Properties predicted by machine learning for real and hypothetical materials.

film of Ca(111) on Ti2N(111) (anti-rutile type) by ML-r2SCAN+rVV10 (remark: this method failed a lab check) -> W_sep 1.6 J m⁻²
MgSc2O4(11-2) surface [C2/m, monoclinic] by ML-r2SCAN -> surface formation energy 1.0 J m⁻²
Pr2Mg2O3Se2 [I4/mmm], at 300 K by ML-r2SCAN -> isotopically pure lattice thermal conductivity 5 W m-1 K-1
SrMg2Ni2Ge2 [P63/mmc] by ML-r2SCAN -> K_0 74 GPa
CaCu3MnTc3O12 [R-3] by ML-HSE06 -> estimated bandgap energy 0.5 eV
PtTe2–monolayer BiOBr interface by ML-r2SCAN+rVV10 -> unrelaxed W_sep 0.2 J m⁻²
CdSiAsP [Cc, monoclinic], Pt at the Cd position (PtCd) by ML-DD-RSH-CAM (remark: further charges may be stable) -> (-1/0) acceptor level above the valence band 0.9 eV
glassy AlMgOxNy (Al:Mg = 95:5, O:N = 50:50) by ML-r2SCAN (remark: a learned potential made the glass) -> static k value 9